Estimated by a model fitted to DFT

With ML-estimated r²SCAN+rVV10, we obtain for a cubic FeNi$_3$ (110)/hexagonal NbAu$_2$ (10$\bar{1}$1) junction a work of separation per unit area of 3.94 J m-2.

Calculations on a hexagonal Re (10$\bar{1}$1)/palmierite-type Sr$_3$V$_2$O$_8$ (0001) junction with ML-estimated r²SCAN+rVV10 (remark: this method failed a lab check: work of separation) yield a work of separation per unit area of 1.35 J m-2.

Calculations on a t-ZrO$_2$ (001)/tetragonal PrSF (001) junction with ML-estimated r²SCAN+rVV10 yield a work of separation per unit area of 0.82 J m-2.

With ML-estimated r²SCAN+rVV10, we obtain for C2/c SrAl4O7(100) on R-3m NaN3(01-12) a work of separation per unit area of 0.45 J m-2.

With ML-estimated r²SCAN+rVV10, we obtain for an orthorhombic BaAg$_2$ (011)/hexagonal Nb$_2$AlC (0001) junction a work of separation per unit area of 2.11 J m-2.

With ML-estimated r²SCAN+rVV10, we obtain for the Ru (0001)/W$_5$Si$_3$ (101) interface (remark: this method has passed no lab check, and failed one on pairs that react) an interface separation energy of 5.37 J m-2.

Calculations on a cubic SrHg (100)/inverse perovskite Ti$_3$InN (100) junction with ML-estimated r²SCAN+rVV10 yield a work of separation per unit area of 1.73 J m-2.

Calculations on a monoclinic Pd$_7$Se$_2$ (001)/monoclinic YTaO$_4$ (001) junction with ML-estimated r²SCAN+rVV10 (remark: this method failed a lab check: work of separation) yield a work of separation per unit area of 0.81 J m-2.

With ML-estimated r²SCAN+rVV10, we obtain for a tetragonal Ta$_2$Ni (211)/hexagonal CuScO$_2$ (10$\bar{1}$0) junction (remark: this method failed a lab check: work of separation) a work of separation per unit area of 2.18 J m-2.

Calculations on Cmcm HfSi2(021) on Pm-3m TbHg(100) with ML-estimated r²SCAN+rVV10 yield a work of separation per unit area of 2.95 J m-2.

Calculations on a monoclinic Te$_2$O$_5$ (100)/rhombohedral Ba$_2$PCl (0001) junction with ML-estimated r²SCAN+rVV10 yield a work of separation per unit area of 1.17 J m-2.

Calculations on the Sr (111)/diamond-type C (110) interface with ML-estimated r²SCAN+rVV10 (remark: this method failed its lab check) yield an interface separation energy of 2.59 J m-2.

With ML-estimated r²SCAN+rVV10, we obtain for a tetragonal Ti$_5$Te$_4$ (100)/orthorhombic BaAg$_2$ (011) junction a work of separation per unit area of 0.54 J m-2.

With ML-estimated r²SCAN+rVV10, we obtain for a hexagonal NbSe$_2$ (0001)/orthorhombic CsS (011) junction (remark: this method failed a lab check: work of separation) a work of separation per unit area of 0.36 J m-2.

With ML-estimated r²SCAN+rVV10, we obtain for a monoclinic Ni$_3$Sn$_4$ (100)/rhombohedral AlF$_3$ (10$\bar{1}$1) junction (remark: this method failed a lab check: work of separation) a work of separation per unit area of 0.62 J m-2.

Calculations on a rock-salt NbN (100)/B3 AlSb (110) junction with ML-estimated r²SCAN+rVV10 (remark: this method failed a lab check: work of separation) yield a work of separation per unit area of 0.96 J m-2.

Calculations on an orthorhombic Cr$_3$C$_2$ (001)/body-centered cubic Ta (110) junction with ML-estimated r²SCAN+rVV10 yield a work of separation per unit area of 5.69 J m-2.

Calculations on a cubic Ir (111)/hexagonal LiO (0001) junction with ML-estimated r²SCAN+rVV10 (remark: this method failed a lab check: work of separation) yield a work of separation per unit area of 1.18 J m-2.

With ML-estimated r²SCAN+rVV10, we obtain for a body-centered cubic Mo (110)/face-centered cubic Pb (100) junction a work of separation per unit area of 2.35 J m-2.

With ML-estimated r²SCAN+rVV10, we obtain for Pbcn Mo2C(010) on P42/nmc HfO2(001) (remark: this method failed a lab check: work of separation) a work of separation per unit area of 2.01 J m-2.

Calculations on a tetragonal Mo$_2$N (101)/tetragonal TaO$_2$ (100) junction with ML-estimated r²SCAN+rVV10 yield a work of separation per unit area of 2.52 J m-2.

Calculations on a 3C-Ag (100)/antifluorite K$_2$S (111) junction with ML-estimated r²SCAN+rVV10 (remark: this method failed a lab check: work of separation) yield a work of separation per unit area of 0.33 J m-2.

Calculations on Fm-3m Cu(100) on Pnma IrGe(011) with ML-estimated r²SCAN+rVV10 yield a work of separation per unit area of 2.74 J m-2.

With ML-estimated r²SCAN+rVV10, we obtain for a tetragonal NbRu (111)/tetragonal Pd$_4$Se (001) junction a work of separation per unit area of 4.81 J m-2.

With ML-estimated r²SCAN+rVV10, we obtain for a cubic ScAl$_3$ (100)/Pu2C3-type Y$_2$C$_3$ (100) junction a work of separation per unit area of 2.19 J m-2.

Calculations on a cubic Ba$_3$SnO (110)/face-centered cubic Al (110) junction with ML-estimated r²SCAN+rVV10 yield a work of separation per unit area of 1.12 J m-2.

Calculations on a delafossite PtCoO$_2$ (0001)/cubic SrCl$_2$ (110) junction with ML-estimated r²SCAN+rVV10 (remark: this method failed a lab check: work of separation) yield a work of separation per unit area of 1.41 J m-2.

Calculations on Pm-3n Mo3Ga(111) on P4/nmm ZrSiSe(001) with ML-estimated r²SCAN+rVV10 yield a work of separation per unit area of 1.75 J m-2.

Calculations on a face-centered cubic Rh (110)/cubic GaN (100) junction with ML-estimated r²SCAN+rVV10 (remark: this method failed a lab check: work of separation) yield a work of separation per unit area of 4.14 J m-2.

With ML-estimated r²SCAN+rVV10, we obtain for I4/mmm NbGa3(101) on P6/mmm La10Si8O3(10-10) a work of separation per unit area of 2.44 J m-2.

With ML-estimated r²SCAN+rVV10, we obtain for an orthorhombic BaPd (010)/tetragonal VNi$_3$ (001) junction a work of separation per unit area of 1.85 J m-2.

Calculations on a tetragonal MnIr (112)/CsCl-type HoMg (100) junction with ML-estimated r²SCAN+rVV10 yield a work of separation per unit area of 3.55 J m-2.